Rough figures, taken from calculations and perturbed at random

[approximate HSE06] polar orthorhombic HfO2 in Pca21, Y(Hf)-Sr(Hf) complex: binding energy (Sr(Hf)⁰ + Y(Hf)⁻¹ → (Sr(Hf)–Y(Hf))⁻¹, energy cost of separating the pair) = 0.17 eV
[approximate HSE06] cubic Y2O3 in Ia-3, Ge on Y's site next to Ge on Y's site: binding energy (Fermi level at the host's own trapped hole's level, energy cost of separating the pair) = 0.91 eV